Neural-network predictions:

When Ni6 Pd3 Si2 Sr2 in P3, no. 143 is calculated with ML-DFT (r2SCAN), the square root of the mean-square Fermi velocity is 2.66 ×10⁵ m/s.

When NbPdAgIn in F-43m is calculated with ML-DFT (r2SCAN), the square root of the mean-square Fermi velocity is 4.57 ×10⁵ m/s.

We ran ML-DFT (r2SCAN) on Zn9Ga4Cu3Ir4Pt12 in P-1 and found that its square root of the mean-square Fermi velocity is 5.84 ×10⁵ m/s.

When Pt2ZrIn in Fm-3m is calculated with ML-DFT (r2SCAN), the square root of the mean-square Fermi velocity is 6.44 ×10⁵ m/s.

We ran ML-DFT (r2SCAN) on Tm4Nb2VAs2S11 in P3m1 and found that its square root of the mean-square Fermi velocity is 2.35 ×10⁵ m/s.

When Ba35Zn6GaAg14Pt7 in I4/mcm is calculated with ML-DFT (r2SCAN), the square root of the mean-square Fermi velocity is 2.05 ×10⁵ m/s.

We ran ML-DFT (r2SCAN) on C3 Mo2 Sc4 Si3 in C2/c, no. 15 and found that its square root of the mean-square Fermi velocity is 2.78 ×10⁵ m/s.

We ran ML-r2SCAN+rVV10 on La8 Pt3 Rh1 in R-3m, no. 166 and found that its square root of the mean-square Fermi velocity is 3.28 ×10⁵ m/s.

We ran ML-DFT (r2SCAN) on Fe1 Mg1 Nd6 in Pmc2_1, no. 26 and found that its square root of the mean-square Fermi velocity is 1.77 ×10⁵ m/s.

When YCuPd2Zn2 in P-3m1 is calculated with ML-DFT (r2SCAN), the square root of the mean-square Fermi velocity is 7.10 ×10⁵ m/s.

We ran ML-DFT (r2SCAN) on NbVMo2 in P4/mmm and found that its square root of the mean-square Fermi velocity is 7.9 ×10⁵ m/s.

When Al1 Ge5 V12 in P-3m1, no. 164 is calculated with ML-DFT (r2SCAN), the square root of the mean-square Fermi velocity is 1.81 ×10⁵ m/s.

We ran ML-DFT (r2SCAN) on Co1 Rh2 Sc4 in R-3m, no. 166 and found that its square root of the mean-square Fermi velocity is 3.16 ×10⁵ m/s.

When Y6Ga2AsF in Fm-3m is calculated with ML-r2SCAN+rVV10, the square root of the mean-square Fermi velocity is 3.43 ×10⁵ m/s.

When Al3 Au24 Ba1 Ge9 Ir1 in P-4, no. 81 is calculated with ML-DFT (r2SCAN), the square root of the mean-square Fermi velocity is 5.09 ×10⁵ m/s.

When Ba21 Ge3 P24 Ru8 in R3m, no. 160 is calculated with ML-DFT (r2SCAN), the square root of the mean-square Fermi velocity is 1.71 ×10⁵ m/s.

When Ti4Nb4Ir in I4/mmm is calculated with ML-DFT (r2SCAN), the square root of the mean-square Fermi velocity is 2.88 ×10⁵ m/s.

When Rh1 Si1 Ti1 in Ima2, no. 46 is calculated with ML-DFT (r2SCAN), the square root of the mean-square Fermi velocity is 1.73 ×10⁵ m/s.

When Co9 Cr2 Cu1 in P4/mmm, no. 123 is calculated with ML-DFT (r2SCAN), the square root of the mean-square Fermi velocity is 2.84 ×10⁵ m/s.

We ran ML-DFT (r2SCAN) on Co2 Pb2 Pt12 Ta3 V3 in F-43m, no. 216 and found that its square root of the mean-square Fermi velocity is 2.34 ×10⁵ m/s.

We ran ML-DFT (r2SCAN) on Nd1 Si1 Y1 in Pnma, no. 62 and found that its square root of the mean-square Fermi velocity is 2.37 ×10⁵ m/s.

We ran ML-DFT (r2SCAN) on As1 La1 Ni2 Sb1 in P4/nmm, no. 129 and found that its square root of the mean-square Fermi velocity is 4.91 ×10⁵ m/s.

We ran ML-DFT (r2SCAN) on Sr6Nd3In8Ag9Sn5 in P4/m and found that its square root of the mean-square Fermi velocity is 4.36 ×10⁵ m/s.

We ran ML-DFT (r2SCAN) on Ni2 Pt1 Sr1 in Pmmn, no. 59 and found that its square root of the mean-square Fermi velocity is 3.19 ×10⁵ m/s.